Q: What does ML-r2SCAN+rVV10 give for a (101)-oriented HfTh<sub>3</sub>Li<sub>8</sub>Te<sub>12</sub> surface (space group C2, monoclinic) (from the bulk band edges)?
A: The ionization energy is 5.30 eV.

Q: What does ML-r2SCAN+rVV10 give for a (100)-oriented TiP<sub>2</sub>S<sub>7</sub> surface (space group Fddd, orthorhombic) (from the bulk band edges)?
A: The ionization energy is 6.34 eV.

Task: estimate the ML-HSE06 result for the (010) surface of Ra3TaAs3O (space group Pnma) (from the bulk band edges).
Answer: ionization energy 3.37 eV

Task: estimate the ML-r2SCAN result for a (11-20)-oriented SrSi<sub>2</sub>O<sub>2</sub>N<sub>2</sub> surface (space group R3c, rhombohedral) (from the bulk band edges).
Answer: ionization energy 5.73 eV

Q: What does ML-HSE06 give for a (001)-oriented CaErAsO surface (space group P4/nmm, tetragonal) (from the bulk band edges) (remark: 4f levels left out)?
A: The ionization energy is 3.47 eV.

Q: What does ML-r2SCAN+rVV10 give for a (010)-oriented C<sub>18</sub>H<sub>10</sub>F<sub>4</sub> surface (space group P-1, triclinic) (from the bulk band edges)?
A: The ionization energy is 5.73 eV.

Q: What does ML-HSE06 give for a (110)-oriented B<sub>2</sub>GaP<sub>3</sub> surface (space group I-4m2, tetragonal) (from the bulk band edges)?
A: The ionization energy is 5.63 eV.

Task: estimate the ML-r2SCAN+rVV10 result for the (101) surface of Li2MgSnS4 (space group Pc) (from the bulk band edges).
Answer: ionization energy 6.60 eV

Task: estimate the ML-HSE06 result for a (100)-oriented Al<sub>3</sub>InSb<sub>4</sub> surface (space group Pmn2<sub>1</sub>, orthorhombic) (from the bulk band edges).
Answer: ionization energy 5.04 eV

Task: estimate the ML-r2SCAN+rVV10 result for the (11-21) surface of GdYH2Br4 (space group P-6m2) (from the bulk band edges).
Answer: ionization energy 6.84 eV

Task: estimate the ML-HSE06 result for a (010)-oriented InHoBa<sub>2</sub>Te<sub>5</sub> surface (space group Cmc2<sub>1</sub>, orthorhombic) (from the bulk band edges) (remark: 4f levels left out).
Answer: ionization energy 5.78 eV

Q: What does ML-r2SCAN give for a (001)-oriented Ga<sub>4</sub>InCuSe<sub>8</sub> surface (space group P-42m, tetragonal) (from the bulk band edges)?
A: The ionization energy is 5.26 eV.

Q: What does ML-HSE06 give for a (02-21)-oriented Ta<sub>3</sub>LaBa<sub>3</sub>O<sub>12</sub> surface (space group R3m, rhombohedral) (from the bulk band edges)?
A: The ionization energy is 6.35 eV.

Task: estimate the ML-HSE06 result for a (101)-oriented TiMn<sub>2</sub>O<sub>4</sub> surface (space group Pbam, orthorhombic) (from the bulk band edges).
Answer: ionization energy 4.99 eV

Q: What does ML-r2SCAN+rVV10 give for the (10-10) surface of Na3Ta2I9 (space group P-62m) (from the bulk band edges)?
A: The ionization energy is 4.85 eV.

Task: estimate the ML-r2SCAN result for a (11-1)-oriented VInO<sub>4</sub> surface (space group P2/c, monoclinic) (from the bulk band edges).
Answer: ionization energy 7.52 eV

Task: estimate the ML-HSE06 result for a (100)-oriented SnSe surface (space group Cmc2<sub>1</sub>, orthorhombic) (from the bulk band edges).
Answer: ionization energy 4.80 eV

Task: estimate the ML-r2SCAN result for a (100)-oriented Sr<sub>3</sub>NaGeSe<sub>3</sub> surface (space group I-43m, cubic) (from the bulk band edges).
Answer: ionization energy 3.97 eV

Task: estimate the ML-HSE06 result for a (011)-oriented TiGe<sub>2</sub>O<sub>6</sub> surface (space group P2<sub>1</sub>/c, monoclinic) (from the bulk band edges).
Answer: ionization energy 9.49 eV

Task: estimate the ML-HSE06 result for a (001)-oriented CuYPbSe<sub>3</sub> surface (space group Cmcm, orthorhombic) (from the bulk band edges).
Answer: ionization energy 5.27 eV

Q: What does ML-HSE06 give for a (010)-oriented CrBa<sub>2</sub>O<sub>4</sub> surface (space group P2<sub>1</sub>/c, monoclinic) (from the bulk band edges)?
A: The ionization energy is 3.51 eV.

Q: What does ML-HSE06 give for a (001)-oriented Cu<sub>6</sub>Mg<sub>2</sub>CaSi<sub>3</sub>Se<sub>12</sub> surface (space group P2<sub>1</sub>/c, monoclinic) (from the bulk band edges)?
A: The ionization energy is 5.69 eV.

Task: estimate the ML-HSE06 result for a (010)-oriented MoO<sub>3</sub> surface (space group Pbcn, orthorhombic) (from the bulk band edges).
Answer: ionization energy 9.27 eV

Q: What does ML-r2SCAN+U give for a (001)-oriented FeCsF<sub>4</sub> surface (space group P4/nmm, tetragonal) (from the bulk band edges)?
A: The ionization energy is 6.11 eV.

Q: What does ML-r2SCAN+rVV10 give for a (11-20)-oriented Cd<sub>4</sub>HgS<sub>5</sub> surface (space group R3m, rhombohedral) (from the bulk band edges)?
A: The ionization energy is 6.05 eV.

Task: estimate the ML-r2SCAN result for a (10-12)-oriented PaZnAsO<sub>6</sub> surface (space group P-31c, trigonal) (from the bulk band edges).
Answer: ionization energy 7.50 eV

Q: What does ML-r2SCAN give for a (10-1)-oriented CrAl<sub>6</sub>Lu<sub>17</sub>O<sub>36</sub> surface (space group P1, triclinic) (from the bulk band edges)?
A: The ionization energy is 4.79 eV.

Q: What does ML-HSE06 give for a (120)-oriented Cu<sub>3</sub>SbSe<sub>4</sub> surface (space group Pmn2<sub>1</sub>, orthorhombic) (from the bulk band edges)?
A: The ionization energy is 5.30 eV.

Q: What does ML-HSE06 give for a (0001)-oriented LaBaPS surface (space group R3m, rhombohedral) (from the bulk band edges)?
A: The ionization energy is 2.48 eV.

Task: estimate the ML-r2SCAN+rVV10 result for the (001) surface of Zr3Ni4As4 (space group I-42m) (from the bulk band edges).
Answer: ionization energy 4.70 eV

Task: estimate the ML-HSE06 result for a (0001)-oriented BaFe<sub>2</sub>Sb<sub>2</sub>P<sub>6</sub>O<sub>24</sub> surface (space group R-3, rhombohedral) (from the bulk band edges).
Answer: ionization energy 9.08 eV

Q: What does ML-r2SCAN give for a (001)-oriented Al<sub>2</sub>CaO<sub>4</sub> surface (space group P2<sub>1</sub>/m, monoclinic) (from the bulk band edges)?
A: The ionization energy is 3.55 eV.